a-As22Te22Se56 was studied in ML-r²SCAN+rVV10 (remark: a learned potential made the glass), where its mass density ρ_m equals 4.75 g/cm^3.
Within ML-r²SCAN, TlMoP3O12 (P212121) is found to have a CBM effective mass of 3.0 m₀.
Within ML-r²SCAN, the (11-26) surface of Ni2TiB6 (P6/mmm) is found to have a vacuum work function of 4.81 eV.
a film of PrOI(001) on Ba3As2O8(01-12), lattice match 2 was studied in ML-r²SCAN+rVV10 with HSE06 band edges (remark: 4f levels left out), where its E_v(PrOI) - E_v(Ba3As2O8) equals 0.39 eV.
TaGa2Ge2 (Cmcm) was studied in ML-r²SCAN, where its bulk modulus B_0 equals 114 GPa.
Zr4CTe2 (P2/c) was studied in ML-r²SCAN+rVV10, where its shear modulus G equals 54 GPa.
Within ML-r²SCAN, the crystalline MgTa/Al2O3 interface (remark: a learned potential made the glass) is found to have an ideal work of separation with unrelaxed surfaces of 2.69 J/m2.
Within ML-HSE06 on a learned potential's paths, tin diffusing interstitially in SnMg14Te16 (Imm2) (ion charge: 1, path: the easiest) is found to have a barrier height for migration of 0.61 eV.
Within ML-r²SCAN+rVV10, quasi-harmonic to first order, Bi4Li9K2Rb (P4/mmm) is found to have an average linear CTE at 300 K (r2SCAN) of 33.8 ppm/°C.
Within ML-r²SCAN+rVV10 with HSE06 band edges, a film of La2SiO5(010) on Bi2O2Se(103) is found to have an E_v(La2SiO5) - E_v(Bi2O2Se) of -1.82 eV.
Within ML-r²SCAN+rVV10, monolayer PtSe2 contacted by Ru(10-10) is found to have a work of separation without relaxation of 2.58 J/m2.
Within ML-r²SCAN+U and HSE06, LaScCr2Te2O12 (P-31c) is found to have an ion-clamped dielectric constant of 3.78.
a CdTa3N(010) slab (Cmcm) was studied in ML-r²SCAN, where its vacuum work function equals 4.29 eV.
Within ML-r²SCAN on a learned potential's paths, v_{La} migration in lanthanum scandium oxide (Pnma) (ion charge: 3, path: the easiest) is found to have a barrier height for migration of 3.49 eV.
Within ML-r²SCAN, TeSeO4 (Cc) is found to have a total (electronic + ionic) dielectric constant of 17.0.
Within ML-r²SCAN, InTaCa (Pnma) is found to have an average linear thermal expansivity at T = 300 K of 11.6 ppm/°C.
Within ML-HSE06, PtSi2Te2S2 (C2/m) is found to have an estimated band-gap energy of 0.87 eV.
Within ML-r²SCAN with HSE06 band edges, v_{Rb} in AgRb12K3O8 (C2/m) (remark: further charges may be stable) is found to have a (0/−1) thermodynamic transition level above the valence band edge of 0.95 eV.
Within ML-r²SCAN+U, NbMnSe4 (I-4m2) is found to have an estimated band-gap energy of 0.00 eV.
Li_{Mg} in magnesium metagermanate (R-3) was studied in ML-HSE06 (remark: further charges may be stable), where its (0/−1) thermodynamic transition level above the valence band edge equals 0.91 eV.
Within ML-r²SCAN, lanthanum oxyselenide (P-3m1) is found to have an average linear thermal expansivity at T = 300 K of 9.6 ppm/°C.
I4/mmm TiH2(101) on R-3c NaNO3(10-11) was studied in ML-r²SCAN+rVV10 (remark: this method failed a lab check), where its W_sep equals 1.64 J/m2.
the largely disordered LaZr/HfO2 interface was studied in ML-r²SCAN (remark: a learned potential made the glass), where its ideal work of separation with unrelaxed surfaces equals 3.55 J/m2.
W6In3Y3O19 (Pm) was studied in ML-r²SCAN, where its estimated band-gap energy equals 0.20 eV.